ML estimates for known or invented materials:

[ML-r2SCAN+rVV10] Y8Sb5As in I-4, no. 82: plasma energy = 1.80 eV
[an ML model of a learned potential] amorphous Si0.61Al0.39O1.29N0.343: density = 2.63 g cm⁻³
[ML-r2SCAN with HSE06 band edges] BeGa2O4 in Fd-3m, no. 227, beryllium-on-gallium antisite defect (Be_{Ga}) (remark: further charges may be stable): (-1/0) charge transition level above the VBM = 1.47 eV
[an ML model of a learned potential] amorphous As oxynitride with 17% N: density = 3.87 g cm⁻³
[ML-r2SCAN] amorphous Fe63Co9Cr6B22 (remark: a learned potential made the glass): formation energy per atom = 0.05 eV per atom
[ML-r2SCAN+U and HSE06] MnGeSO6 in P312, no. 149: clamped-ion dielectric permittivity ε(∞) = 3.35
[ML-r2SCAN+rVV10 with HSE06 band edges] tetragonal ZrH2 (101)/tetragonal Bi2O2Se (112) contact (remark: this method failed a lab check): n-type Schottky barrier = -0.62 eV
[an ML model of a dielectric-dependent hybrid + SOC] Sr0.5Ba0.5TiO3/BiSc0.75Ga0.25O3 heterostructure, strained to PbSnO3 (001) (remark: this method failed a lab check): CBM of BiGa0.25Sc0.75O3 relative to Ba0.5Sr0.5TiO3 = 0.76 eV
[ML-r2SCAN] In2Cu4Sn6Pt9 in P3m1, no. 156: incompressibility = 143 GPa
[ML-r2SCAN+rVV10] tetragonal PbClF (001) on an α-BiTaO4 (010) substrate (remark: this method failed a lab check): ideal work of separation = 0.24 J m⁻²
[ML-r2SCAN with HSE06 band edges] GaInN2 in P-1, no. 2, indium self-interstitial (In_{i}), optimal growth conditions for forming the defect (remark: further charges may be stable): formation energy with the Fermi level at midgap = 3.60 eV
[ML-r2SCAN+rVV10] Zr2TiPdF16 in Cccm: effective mass of holes = 9.0 m₀